Rough figures, taken from calculations and perturbed at random.

Going by approximate r2SCAN+rVV10 with HSE06 band edges, the CBO (BiTeBr relative to BiI3) for a BiTeBr/BiI3 van der Waals heterostructure should be about -0.89 eV.
Here the CBO (HgI2 relative to Sb2Te2Se) for HgI2 on Sb2Te2Se is given by approximate r2SCAN+rVV10 with HSE06 band edges as about 0.39 eV.
Approximate r2SCAN+rVV10 with HSE06 band edges puts the CBO (GaGeTe relative to MoSi2N4) for a GaGeTe/MoSi2N4 van der Waals heterostructure at about -0.3 eV.
Approximate r2SCAN+rVV10 with HSE06 band edges puts the CBO (WSi2N4 relative to GaSe) for a WSi2N4/GaSe van der Waals heterostructure at about 0.1 eV.
For a Sb2Te2Se/In2Se3-tet van der Waals heterostructure, we find the approximate r2SCAN+rVV10 with HSE06 band edges CBO (Sb2Te2Se relative to In2Se3-tet) to be -0.71 eV.
When a SnS/In2Se3-tet van der Waals heterostructure is treated with approximate r2SCAN+rVV10 with HSE06 band edges, the CBO (SnS relative to In2Se3-tet) is about 1.2 eV.
Approximate r2SCAN+rVV10 with HSE06 band edges CBO (HfNI relative to HfS2) for a HfNI/HfS2 van der Waals heterostructure: about 1.2 eV.
Based on approximate r2SCAN+rVV10 with HSE06 band edges, the CBO (CaFI relative to MoS2) for a CaFI/MoS2 van der Waals heterostructure is estimated at 2.26 eV.
With approximate r2SCAN+rVV10 with HSE06 band edges, the CBO (PtTeS relative to WS2) for PtTeS on WS2 is about -1.5 eV.
For the CBO (Mo0.5W0.5Te2 relative to WSSe) for a Mo0.5W0.5Te2/WSSe van der Waals heterostructure, the approximate r2SCAN+rVV10 with HSE06 band edges value is about -0.09 eV.
Checked the approximate r2SCAN+rVV10 with HSE06 band edges CBO (Bi2Te2S relative to PtSeS) for a Bi2Te2S/PtSeS van der Waals heterostructure and got about -0.47 eV.
The short answer is that the approximate r2SCAN+rVV10 with HSE06 band edges CBO (SiH relative to MoS2) for a SiH/MoS2 van der Waals heterostructure is about 1.69 eV.
Based on approximate r2SCAN+rVV10 with HSE06 band edges, the CBO (arsenene relative to WSTe) for arsenene on WSTe is estimated at -0.33 eV.
With exchange and correlation described by approximate r2SCAN+rVV10 with HSE06 band edges, the CBO (In2Se3-tet relative to SiH) for In2Se3-tet on SiH is -1.27 eV.
Within approximate r2SCAN+rVV10 with HSE06 band edges, the CBO (SnS relative to WSTe) for a SnS/WSTe van der Waals heterostructure comes to -0.19 eV.
